# ML estimates (not first-principles results)

ML-r2SCAN+rVV10 predicts that amorphous 85.7TiO2·14.3P2O5 (remark: a learned potential made the glass) has an E_form of -3.06 eV per atom.
ML-r2SCAN+rVV10 predicts that amorphous 50TeO2·48BaO·2ZrO2 (remark: a learned potential made the glass) has an E_form of -2.09 eV per atom.